# Surrogate-model predictions for materials that may not exist

| formula | symmetry | method | lowest plasmon energy [eV] |
|---|---|---|---|
| Mg2NiIr | I4/mmm | ML-r²SCAN | 15.8 |
| Ba2PdRh2 | C2/c | ML-r²SCAN | 8.4 |
| Zr2V4Ir21 | R32 | ML-r²SCAN | 14.1 |
| Y5BiS4 | Immm | ML-r2SCAN+rVV10 | 15.9 |
| SrAg2Si2 | I4/mmm | ML-r²SCAN | 13.1 |
| Y5Ta3RhS5 | Imm2 | ML-r2SCAN+rVV10 | 17.8 |
| Hf2Fe3Ge | P6_3/mmc | ML-r²SCAN | 19.1 |
| Ba2RhAu3 | P63/mmc | ML-r²SCAN | 9.4 |
| Ce12Mg3Zn24Ga8Au9 | P3 | ML-r²SCAN | 12.7 |
| ScRhZn11 | C2/m | ML-r²SCAN | 13.1 |
| La10Mg3InCoNi3 | Immm | ML-r²SCAN | 10.7 |
| VFeAl5 | P4/mmm | ML-r²SCAN | 17.3 |
| YAl | Pmmn | ML-r²SCAN | 13.5 |
| Ca9TiGa6Ge13 | P-1 | ML-r²SCAN | 14.0 |
| Ba3SrZn12Si6 | P-62m | ML-r²SCAN | 12.4 |
| SmMn4In | F-43m | ML-r²SCAN | 13.4 |
| La8AlSn2 | C2/m | ML-r²SCAN | 11.3 |
| Mg6ZnIn14GaSn2 | P4/mmm | ML-r²SCAN | 11.6 |
| Sc5TiB3Mo3C7 | I-43m | ML-r²SCAN | 18.1 |
| Ba3F2Ga2 | Immm | ML-r²SCAN | 8.1 |
| Ba2Ag3In4Ge | P-4m2 | ML-r²SCAN | 10.3 |
| GaNiZn2 | I4/mmm | ML-r²SCAN | 14.7 |
| Mg4AlCu3NiAu3 | Cmcm | ML-r²SCAN | 11.9 |
| Ba4GaSn3 | Pmm2 | ML-r²SCAN | 9.9 |